Machine-learning estimates, not calculations

| formula | theory | remark | ideal work of separation [J/m²] |
|---|---|---|---|
| film of SiS2(010) on Bi2SiO5(100) | surrogate r²SCAN+rVV10 | - | 0.32 |
| P2/c GdTaO4(010) on I4/mcm TlInSe2(100) | surrogate r²SCAN+rVV10 | - | 0.44 |
| film of TaMoN(001) on IrO2(100) | surrogate r²SCAN+rVV10 | - | 3.14 |
| P6/mmm SrAg5(0001) on Pm-3m LaSn3(111) | surrogate r²SCAN+rVV10 | - | 1.66 |
| film of ThIr5(10-10) on triclinic HfZrO4(001) [baddeleyite (001)] | surrogate r²SCAN+rVV10 | this method failed a lab check: work of separation | 2.37 |
| Fm-3m TiC(100) on Pm-3m VRh3(100) | surrogate r²SCAN+rVV10 | - | 3.99 |
| film of MnBi(10-10) on NbSi2(0001) | surrogate r²SCAN+rVV10 | - | 1.72 |
| AgMg(110)–Al-terminated LiAlO2(101) interface | surrogate r²SCAN+rVV10 | this method failed a lab check: a work of adhesion's change between two substrates | 1.58 |
| Ca(111)–YB2(10−11) interface | surrogate r²SCAN+rVV10 | this method has passed no lab check, and failed one on pairs that react | 1.65 |
| La(001)–B-terminated MgB2(0001) interface | surrogate r²SCAN+rVV10 | this method has passed no lab check, and failed one on pairs that react | 4.25 |
| film of TaB2(10-12) on Ca4Al6O13(100) | surrogate r²SCAN+rVV10 | this method failed a lab check: work of separation | 1.8 |
| film of Bi4Se3(0001) on NbPd3(112) | surrogate r²SCAN+rVV10 | - | 1.43 |
| film of Mo2B(001) on LaSF(001) | surrogate r²SCAN+rVV10 | this method failed a lab check: work of separation | 2.6 |
| film of RuO2(100) on CoSi2(111) | surrogate r²SCAN+rVV10 | - | 2.91 |
| film of Mo(100) on IrGe4(0001) | surrogate r²SCAN+rVV10 | - | 4.15 |
| film of Mo3B2(100) on ZnRh2O4(100) | surrogate r²SCAN+rVV10 | this method failed a lab check: work of separation | 4.88 |